These calculated values have been blurred a little, so none is exact.

As for diffusion of interstitial Hf in ordered crystalline InGaZnO4 (P2/m, 4+ charge state) (remark: In r2SCAN a form with the displaced host atom further from the guest, or the host further rearranged, lies up to 0.9 eV below the lowest compact form), the migration barrier (along [0 1 0]) with approximate DFT-HSE06 comes out at about 1.49 eV.
For the upper bound on the migration barrier (in all three dimensions) for diffusion of interstitial Ti in monoclinic ZrO2 (P21/c, 4+ charge state), the approximate DFT-r2SCAN value is 2.87 eV.
We report the approximate DFT-HSE06 segregation energy (from the interior of Si) for tin substituted for germanium or silicon at the interface of Si0.75Ge0.25 grown on Si(110) (1.19×10¹⁴ cm⁻²) (remark: the alloy is an ordered stand-in) as 0.00 eV.
Applied to oxygen substituted for arsenic at the interface of In0.25Ga0.75As grown on GaAs(001) (1.56×10¹⁴ cm⁻²), approximate DFT-HSE06 gives the segregation energy (from the interior of In0.25Ga0.75As) as about 0.07 eV.
